| Formula | Symmetry | Functional | Lowest plasma frequency [eV] |
|---|---|---|---|
| Sc2Ni3Pt3 | Pmmm, No. 47 | ML-DFT (r2SCAN) | 3.61 |
| NbZnSi | Cmcm | ML-DFT (r2SCAN) | 3.39 |
| Sc3Co4Si4 | Immm, No. 71 | ML-DFT (r2SCAN) | 1.93 |
| Sr3Al2Sn3 | P-3, No. 147 | ML-DFT (r2SCAN) | 0.65 |